Neural-network predictions for known or invented materials (not first-principles results).

orthorhombic Ba6HfNb5Ir3 intermetallic (Pmma, #51)
functional: ML-r2SCAN
bulk resistivity at room temperature: 108 uOhm cm

tetragonal GdZn2P2 (gadolinium zinc phosphide) (I4/mmm, #139)
functional: ML-PBEsol
bulk resistivity at room temperature: 29.7 uOhm cm